These notes report only estimates from a machine-learned model of what the named methods would give, not calculations or measurements. Some random noise has been added.

The estimated HSE06 data give the interstitial trapping energy (energy before capture minus energy after, neutral charge states throughout) for the Cl interstitial attached to a complex of one vacancy and two Se on adjoining lattice sites in germanium as 2.42 eV.
Result for Al occupying one Si site next to a single Si vacancy in SiGe, ordered as zinc blende (the real alloy is random), estimated HSE06 level, neutral-pair binding energy (positive when the pair is more stable than its separate neutral parts): 0.3 eV.
Within estimated HSE06, the total vacancy-dopant binding energy for the Se3SbV cluster in germanium (remark: all defects neutral) comes to about 7.8 eV.
When the defect in silicon made by adding an extra W atom between lattice sites to a dopant-vacancy complex of composition Al3V is treated with estimated HSE06, the neutral-interstitial binding energy is about 3.22 eV.
Question: For the first-neighbour pair formed by F on the Ge sublattice and one Pd atom in place of a host Ge atom in SiGe, what is the neutral binding energy (referenced to the two isolated neutral defects, positive if pairing is favoured) in estimated HSE06? Answer: about 1.28 eV.
With estimated HSE06, the binding energy (energy released when two neutral defects form a neutral pair) for Al on a host lattice site immediately neighbouring Na occupying one Ge site in germanium is 0.6 eV.
We report the estimated HSE06 total association energy (energy released when the vacancy and all dopants come together, all species neutral) for a monovacancy with three Sn and one Bi substituted in its first shell in Si as 3.84 eV.
In the case of SiGe containing an extra S atom between lattice sites and one As atom in place of a host Ge atom as nearest neighbours, the neutral-pair binding energy from estimated HSE06 is 0.6 eV.
In this work, the pair binding strength (energy by which the neutral pair lies below its separate neutral constituents) for the 1NN complex of the Li-on-Si substitution with Cu on the Ge sublattice in SiGe, ordered as zinc blende (the real alloy is random) at the estimated HSE06 level is 1.3 eV.
For the nearest-neighbour pair of one B atom in place of a host Si atom and Cr at an interstitial site in SiGe, the estimated HSE06 binding energy (neutral pair relative to its separate neutral parts, positive if bound) is 1.82 eV.
If you need the neutral-interstitial binding energy for one Ru atom in an interstitial position bound to the Zn2V complex in silicon, estimated HSE06 gives 2.18 eV.
The predicted defect-defect binding energy for H substituting for Ge and interstitial Ag side by side in germanium (remark: all defects neutral), using estimated HSE06, is 2.1 eV.
At the estimated HSE06 level, the incremental interstitial binding energy for the complex formed when an extra B atom between lattice sites joins a vacancy whose nearest neighbours include one N in Ge (Fd-3m) (remark: all defects neutral) is 4.4 eV.
